These calculated values have been blurred a little, so none is exact.

Modelling an interfacial Pb_Ge or Pb_Si defect in the Ge/Si(110) heterostructure (0.8×10¹⁴ atoms/cm²) with approximate DFT (r2SCAN), one finds that the impurity energy at the interface relative to the Si interior is -0.1 eV.
The approximate r2SCAN+rVV10 data give the ideal work of separation for hexagonal Ti2GaN(0001) on hexagonal Ti2AlN(0001) as about 5.6 J/m^2.
Note that the approximate r2SCAN+rVV10 with HSE06 band edges valence band discontinuity ΔEv (positive if higher in MoSeTe) for WSeTe on MoSeTe (remark: this method failed a lab check: barrier for holes) is 0.06 eV.
[approximate r2SCAN+rVV10 with HSE06 band edges] The conduction band discontinuity ΔEc (positive if higher in SrTe) for cubic SrTe(100) on tetragonal InGaSb2(100) [zincblende (110)] is about 1.1 eV.
For a system consisting of the Ca–Nb complex (Ca_Zr–Nb_Zr) in monoclinic ZrO2 (P21/c), the approximate hybrid DFT (HSE06) binding energy Eb (energy released on pairing) for (Ca_Zr-Nb_Zr)^{2-} from Ca_Zr^{2-} + Nb_Zr^{0} is 0.1 eV.
Within the approximate DFT (r2SCAN) approximation, the upper limit of the migration energy for three-dimensional diffusion for N hopping between interstitial positions in monoclinic HfO2 (q=+3) takes the value 2.7 eV.
Based on approximate hybrid DFT (HSE06), the binding energy Eb (energy released on pairing) for neutral pair from neutral constituents for the Re–H complex (Re_Mo–H_i) in molybdenite (MoS2) (P63/mmc) (remark: the donor level of Re_Mo is probably too deep) is estimated at about 1.25 eV.
The short answer is that the approximate DFT (r2SCAN) segregation energy from bulk GaAs for Al in place of Ga or In at the interface of In0.25Ga0.75As on GaAs(001) (1.56×10¹⁴ per cm²) is about -0.02 eV.
The binding energy Eb (energy released on pairing) for (N_O-Vac_O)^{+} from N_O^{0} + Vac_O^{+} for the N–vacancy complex (N_O–Vac_O) in rutile SnO2 (P42/mnm), according to approximate hybrid DFT (HSE06), is about 1.48 eV.
Method: approximate DFT (r2SCAN); property: Eb(sol–vac) (attraction positive); structure: migration of the Ga_W–Vac_W pair in bcc W; value: about 0.41 eV.
According to approximate r2SCAN with HSE06 band edges, the Schottky barrier to the valence band for the H-terminated diamond(110)/ZrC interface (remark: this method failed its lab check) equals about 0.61 eV.
Turning to the B–Mn complex (B_Ga–Mn_Ga) in wurtzite GaN (P63mc), the approximate hybrid DFT (HSE06) binding energy Eb (energy released on pairing) for Fermi level at the valence band maximum amounts to about 0.60 eV.
Question: For In on Ga's site next to interstitial Li in zinc-blende GaAs (F-43m), what is the binding energy Eb (energy released on pairing) for neutral pair from neutral constituents in approximate hybrid DFT (HSE06)? Answer: about -0.10 eV.
Within approximate DFT (r2SCAN), the E(2+/+) - E_VBM for a N-on-O substitution in hafnon (HfSiO4) comes to 0.53 eV.
